Surrogate-model predictions

## monoclinic ZrO2 (P21/c), As_O-Na_Zr complex
estimated HSE06 results
complex binding energy, As_O(+5) + Na_Zr(-3) → As_O–Na_Zr(+2): 4.22 eV

## SiC (F-43m), Ti hopping via vacancies, 3C, on Si's site, paired with a vacancy of Si, charge 0
estimated r2SCAN results
migration energy: 4.75 eV